Approximate values from a learned model

According to ML-r2SCAN+U, CuMnH6 [R-3] has a volume scaling exponent of the magnetic moment of 0.56.
According to ML-r2SCAN+U, KNa2Ni2O4 [P21/c] has a volume scaling exponent of the magnetic moment of 0.22.
At the ML-DFT-r2SCAN level, MoPtTi₂O₆ [R3, no. 146] shows a volume scaling exponent of the magnetic moment of 0.35.
According to ML-DFT-r2SCAN, NiTi₆Si₂ [P6̄2m, no. 189] has a volume scaling exponent of the magnetic moment of 5.55.
At the ML-DFT-r2SCAN level, RhNiTa₆ [Pm3̄, no. 200] shows a volume scaling exponent of the magnetic moment of 4.49.
According to ML-DFT-r2SCAN, RuSbO₄ [I4₁md, no. 109] has a volume scaling exponent of the magnetic moment of 0.49.
According to ML-DFT-r2SCAN, Co5Mg [P-62m] has a volume scaling exponent of the magnetic moment of 0.50.
At the ML-DFT-r2SCAN level, Sc₃CoS₆ [P3̄1c, no. 163] shows a volume scaling exponent of the magnetic moment of 0.57.
At the ML-DFT-r2SCAN level, FeMnSrGe₂ [I4̄m2, no. 119] shows a volume scaling exponent of the magnetic moment of 0.57.
According to ML-r2SCAN+U, MnRbF₄ [P2₁/c, no. 14] has a volume scaling exponent of the magnetic moment of 0.05.
At the ML-DFT-r2SCAN level, NiCu₃ [P6̄m2, no. 187] shows a volume scaling exponent of the magnetic moment of 3.04.
According to ML-DFT-r2SCAN, Ni₃Mg₁₂O₁₆ [Pmm2, no. 25] has a volume scaling exponent of the magnetic moment of 0.23.
At the ML-r2SCAN+U level, NbCo₂Sr₃O₉ [C2, no. 5] shows a volume scaling exponent of the magnetic moment of 0.33.
At the ML-r2SCAN+U+rVV10 level, C2H9Cl2NNiO4 [P21] shows a volume scaling exponent of the magnetic moment of -0.02.
According to ML-r2SCAN+U, Ni₄SrO₅ [C2/m, no. 12] has a volume scaling exponent of the magnetic moment of 0.13.
At the ML-r2SCAN+rVV10 level, GdCeBa₂Te₄Se₄ [Cm, no. 8] shows a volume scaling exponent of the magnetic moment of -0.01.
According to ML-r2SCAN+rVV10, CuCr2InSe4 [Pm] has a volume scaling exponent of the magnetic moment of 0.37.
At the ML-DFT-r2SCAN level, Cu₃Cr₁₂Mg₃La₂S₃₀ [Amm2, no. 38] shows a volume scaling exponent of the magnetic moment of 0.58.
According to ML-r2SCAN+U, Sn₅VP₆O₂₄ [R3, no. 146] has a volume scaling exponent of the magnetic moment of 0.11.
According to ML-DFT-r2SCAN, In₂PdCoCa [I4̄m2, no. 119] has a volume scaling exponent of the magnetic moment of 0.82.
At the ML-DFT-r2SCAN level, Co₄Al₅B₂S₅N₄ [Pmmn, no. 59] shows a volume scaling exponent of the magnetic moment of 0.58.
At the ML-r2SCAN+U level, MnY₃P₆O₂₄ [P1, no. 1] shows a volume scaling exponent of the magnetic moment of 0.32.
According to ML-r2SCAN+U, MnAg₂TeO₆ [P6₃22, no. 182] has a volume scaling exponent of the magnetic moment of 0.22.
At the ML-DFT-r2SCAN level, kusachiite (bismuth cuprate) shows a volume scaling exponent of the magnetic moment of 0.04.